| formula | space group | case | functional | remark | result |
|---|---|---|---|---|---|
| BaSi6/3C-SiC (100) | - | - | ML-r2SCAN with HSE06 band edges | this method failed a lab check | electron barrier 0.3 eV |
| ZnAlSbS | R3m | point defect Sb_S | ML-r2SCAN+rVV10 with HSE06 band edges | further charges may be stable | transition level above valence band (0/-1) 0.0 eV |
| amorphous Te82Si18 oxide | - | - | ML-r2SCAN with HSE06's shift | a learned potential made the glass; this method failed a lab check | predicted Tauc gap 3.6 eV |
| Zn3(PO4)2 | Cmce | (110)-oriented surface | ML-r2SCAN | - | surface energy 0.7 J/m² |
| V2Sb4S13 | P-1 | (-111)-oriented surface, from the bulk band edges | ML-HSE06 | - | ionization potential 5.9 eV |
| SrMgB2O5 | C2/c | - | ML-r2SCANh | - | electronic permittivity 2.7 |
| P4/mmm MnGa(001) on C2/m In2Si2O7(110) | - | - | ML-r2SCAN+rVV10 with HSE06 band edges | this method failed a lab check | electron barrier 0.6 eV |
| K0.5Ag0.5TaO3/Sr0.5Pb0.5SnO3, (001) orientation, at the in-plane lattice constant of NdScO3 | - | - | an ML model of a dielectric-dependent hybrid + spin-orbit coupling | this method failed a lab check | hole barrier from the first layer into the second -0.3 eV |